Sc2V5Pd6P7 [No. 119]
functional: ML-DFT (PBEsol)
formation energy: -0.82 eV per atom

NaCuAl2Si [No. 139]
functional: ML-r2SCAN meta-GGA
formation energy: -0.09 eV per atom

La3Nb3Mo3N11 [No. 99]
functional: ML-DFT (PBEsol)
formation energy: -1.13 eV per atom

Ca2RhIn [No. 160]
functional: ML-optB86b-vdW
formation energy: -0.39 eV per atom